Estimated by a model fitted to DFT

{"formula": "zincite (ZnO)", "case": "Sn–C defect pair (Sn_{Zn}–C_{O})", "xc": "ML-HSE", "E_b for C_{O}⁻ + Sn_{Zn}⁺ -> (C_{O}–Sn_{Zn})⁰ (energy released on pairing) [eV]": 1.96}
{"formula": "quartz (SiO₂)", "sg": "P3₂21", "case": "Zr–Br defect pair (Zr_{Si}–Br_{O})", "xc": "surrogate HSE", "E_b for neutral defects (energy released on pairing) [eV]": 0.83}
{"formula": "tungstenite (WS₂)", "sg": "P6₃/mmc", "case": "Mn–Ga defect pair (Mn_{W}–Ga_{W})", "xc": "ML-estimated HSE", "E_b for E_F at midgap (energy released on pairing) [eV]": 0.68}
{"formula": "zincblende ZnTe", "case": "Na–I defect pair (Naᵢ–I_{Te})", "xc": "surrogate HSE", "E_b for E_F at the VBM (energy released on pairing) [eV]": -0.29}
{"formula": "zincblende ZnS", "case": "N–Al defect pair (Nᵢ–Al_{Zn})", "xc": "estimated HSE", "E_b for Al_{Zn}⁺ + Nᵢ⁺ -> (Al_{Zn}–Nᵢ)²⁺ (energy released on pairing) [eV]": -0.29}
{"formula": "anatase (TiO₂)", "case": "Co–Y defect pair (Coᵢ–Y_{Ti})", "xc": "ML-HSE", "E_b for Y_{Ti}⁻ + Coᵢ³⁺ -> (Y_{Ti}–Coᵢ)²⁺ (energy released on pairing) [eV]": 0.35}
{"formula": "tetragonal SrTiO3", "sg": "I4/mcm", "case": "Be on Ti's site next to Y on Ti's site", "xc": "estimated HSE", "E_b for E_F at the CBM (energy released on pairing) [eV]": -0.02}
{"formula": "wurtzite GaN", "sg": "P63mc", "case": "B on Ga's site next to Te on N's site", "xc": "ML-predicted HSE", "E_b for B_{Ga}⁰ + Te_{N}⁺ -> (B_{Ga}–Te_{N})⁺ (energy released on pairing) [eV]": 1.21}
{"formula": "beta-Ga₂O₃", "sg": "C2/m", "case": "Cl–Cd defect pair (Cl_{O}–Cd_{Ga})", "xc": "ML-estimated HSE", "E_b for Cd_{Ga}⁺ + Cl_{O}⁺ -> (Cd_{Ga}–Cl_{O})²⁺ (energy released on pairing) [eV]": 0.04}
{"formula": "wurtzite AlN", "sg": "P63mc", "case": "interstitial Be next to interstitial H", "xc": "estimated HSE", "E_b for neutral defects (energy released on pairing) [eV]": 2.22}
{"formula": "hexagonal La2O3", "sg": "P-3m1", "case": "Mg on La's site next to Y on La's site", "xc": "ML-predicted HSE", "E_b for E_F at midgap (energy released on pairing) [eV]": 0.13}
{"formula": "monoclinic HfO2", "sg": "P21/c", "case": "Be on Hf's site next to Y on Hf's site", "xc": "ML-HSE", "E_b for Be_{Hf}⁺ + Y_{Hf}⁻ -> (Be_{Hf}–Y_{Hf})⁰ (energy released on pairing) [eV]": 1.23}